# Neural-network predictions for materials that may not exist (not first-principles results)

With ML-DFT (r2SCAN), we obtain for Y2Fe2Co12Si13 (Pnnm) a phonon-limited resistivity at 300 K of 42 μΩ cm. With ML-r2SCAN+rVV10, we obtain for TiAl(101) on SiO2(0001) (quartz structure) (remark: this method failed a lab check) a work of separation of 0.2 J/m². With ML-DFT (r2SCAN), we obtain for tungsten dissolved at low concentration in Bi (Fm-3m, No. 225) a heat of solution from its element of 3.5 eV. Calculations on RbGdTe2O8 (31-1) (C2/c, No. 15) with ML-r2SCAN+rVV10 yield a surface energy of 1.0 J/m2. Calculations on Sr5CaLi6 (Cmmm, No. 65) with ML-DFT (r2SCAN) yield a shear modulus of 7 GPa. Calculations on Al migration by the interstitial mechanism in Ga7AlP8 (F-43m) (charge: 3, path: the easiest) with ML-HSE06 on a learned potential's paths yield a migration barrier of 1.3 eV. With an ML model of a dielectric-dependent hybrid + SOC, we obtain for β-Al0.75In0.5Ga0.75O3/β-Ga0.5Al1.5O3 on β-Ga2O3(001) (remark: this method failed a lab check) a hole barrier from the first layer into the second of 0.4 eV. With ML-r2SCAN+rVV10, we obtain for amorphous Si-B-Zr-Ca-O-N (cation ratio Si:B:Zr:Ca = 51:25:17:7, N/(N+O) = 0.5) (remark: a learned potential made the glass) a formation energy of -2.0 eV/atom. Calculations on BaAuGa (P2_13, No. 198) with ML-DFT (r2SCAN) yield an energy of formation of -0.7 eV/atom. Calculations on migration of the Ag interstitial in AgInS2 (P-1, No. 2) (ion charge: 1, path: the easiest) with ML-HSE06 on a learned potential's paths yield a migration barrier of 0.2 eV. Calculations on CaSrSnO4 (010) (Pmc2_1, No. 26) with ML-r2SCAN+U yield an ionization energy of 5.7 eV. Calculations on MnCd12Si23 (P1, No. 1) with ML-r2SCAN+rVV10 yield a bulk modulus of 73 GPa.